1. Ca1 Co2 Si4 U1 (Amm2, no. 38): ML-r²SCAN free-carrier plasma frequency 2.47 eV
2. Co2 F6 Sr1 (P-31m, no. 162): ML-HSE06 optical permittivity ε_opt 2.14
3. Na4SeSO8 (P21/c): ML-r2SCAN+rVV10 bulk modulus 43.7 GPa
4. amorphous Ge36As9S55: an ML model of a learned potential density 3.20 g/cm³
5. Ni1 O9 Ra3 Sb2 (P63/mmc, no. 194), (10-10) face, from the bulk band edges: ML-r2SCAN+U valence band maximum below the vacuum level 4.97 eV
6. B1 Ir2 Sr1 (Ima2, no. 46): ML-r²SCAN E_f -0.45 eV/atom
7. Nb3Au(100) [Pm-3n] covered by K2PaF7(20-1) [C2/c]: ML-r2SCAN+rVV10 (remark: this method failed a lab check) ideal work of separation 1.35 J m⁻²
8. β-Al1.25In0.5Ga0.25O3/β-Ga2O3, strained to β-In0.25Ga1.75O3 (010): an ML model of a dielectric-dependent hybrid+SOC (remark: this method failed a lab check) conduction band offset ΔE_c (positive if lower in β-Al1.25In0.5Ga0.25O3) -0.47 eV
9. film of Hf3Co on HfO2: ML-r²SCAN (remark: a learned potential made the glass; this method failed a lab check) effective metal work function 3.48 eV
10. CaTaAsO6 (C2): ML-r²SCAN shear modulus of elasticity 57 GPa
11. cubic KCaF3: ML-r²SCAN (remark: without LO-TO splitting) highest phonon wavenumber at q = 0 (without LO–TO splitting) 426 cm-1
12. Pm-3m YB6(110) on Ibam SiS2(110): ML-r2SCAN+rVV10 with HSE06 band edges (remark: this method failed a lab check) n-SBH 0.60 eV